crystal & space group & method & remark & result \\
\hline
amorphous Al0.49B0.36Hf0.15O1.575 & - & ML-r2SCAN with HSE06's shift & a learned potential made the glass; this method failed a lab check & estimated optical band gap (Tauc) 6.2 eV \\
Al0.875Ga0.125As0.5625P0.4375–Ga0.6875In0.3125P heterointerface grown on GaAs(001) & - & ML-HSE06+SOC & this method failed a lab check & conduction band offset of the second layer with respect to the first layer 0.3 eV \\
Pd3Ir7 & #12 & ML-r²SCAN & - & bulk modulus B 315 GPa \\
GaSc3O6 & #7 & ML-r²SCAN & - & bulk modulus B 189 GPa \\